Rough figures, taken from calculations and perturbed at random.

Turning to Mg on Hf's site next to N on O's site in monoclinic HfO2 (P21/c) (remark: Mg_Hf–N_O(+3) has rearranged away from the named sites), the approximate PBE0 (3+/2+) thermodynamic transition level above the valence band edge amounts to about 1.57 eV.
Approximate PBE0 predicts the (2+/+) thermodynamic transition level above the valence band edge for a hydrogen–vacancy defect pair (H_i–V_In) in ZnGaInO4 (P2/m, an ordered alloy) (remark: v_In–H_i(+2) can rearrange into a lower defect; the host may rearrange around v_In–H_i(+2); the host may rearrange around v_In–H_i(+1)) to be 0.5 eV.
The approximate HSE06 hybrid DFT data give the (-/2-) thermodynamic transition level above the valence band edge for Bi on Ge's site next to a vacancy of Ge in diamond-cubic Ge (Fd-3m) as 0.36 eV.
The approximate r2SCAN meta-GGA functional places the (6-/7-) thermodynamic transition level above the valence band edge for Si on Hf's site next to Ta on Hf's site in HfO2 (Pca21) (remark: some electrons of Si_Hf–Ta_Hf(-6) may be the host's own; Si_Hf–Ta_Hf(-6) may not be converged; some electrons of Si_Hf–Ta_Hf(-7) may be the host's own; Si_Hf–Ta_Hf(-7) may not be converged; the host may rearrange around Si_Hf–Ta_Hf(-6)) at 5.41 eV.
For a hydrogen–titanium defect pair (H_i–Ti_Al) in alpha-Al2O3, approximate HSE06 hybrid DFT gives the (+/0) thermodynamic transition level above the valence band edge as 4.18 eV.
Using approximate r2SCAN meta-GGA, we find that the (-/3-) thermodynamic transition level above the valence band edge for an oxygen–germanium defect pair (O_N–Ge_Si) in beta-Si3N4 (remark: the host may rearrange around Ge_Si–O_N(-3); some electrons of Ge_Si–O_N(-3) may be the host's own) is about 5.1 eV.
The (0/2-) thermodynamic transition level above the valence band edge that approximate HSE06 hybrid DFT assigns to Al on Zn's site next to Cl on Te's site in ZnTe (F-43m) (remark: the host may rearrange around Al_Zn–Cl_Te(0); Al_Zn–Cl_Te(-2) can rearrange into a lower defect; the host may rearrange around Al_Zn–Cl_Te(-2); Al_Zn–Cl_Te can rearrange into a lower defect) is 2.04 eV.
With exchange and correlation described by approximate r2SCAN meta-GGA, the (2+/+) thermodynamic transition level above the valence band edge for a vacancy–magnesium defect pair (V_Ga–Mg_Ga) in β-Ga2O3 (remark: Mg_Ga–v_Ga(+2) can rearrange into a lower defect; the host may rearrange around Mg_Ga–v_Ga(+2); Mg_Ga–v_Ga(+1) can rearrange into a lower defect; the host may rearrange around Mg_Ga–v_Ga(+1); Mg_Ga–v_Ga can rearrange into a lower defect) is about -0.3 eV.
In approximate PBE0, the (+/0) thermodynamic transition level above the valence band edge associated with F on O's site next to Si on Hf's site in HfSiO4 (I41/amd) is 5.25 eV.
Checked the approximate HSE06 hybrid DFT (+/0) thermodynamic transition level above the valence band edge for a zinc–antimony defect pair (Zn_Si–Sb_Si) in Si (remark: at or just beyond a band edge in HSE06) and got about -0.21 eV.
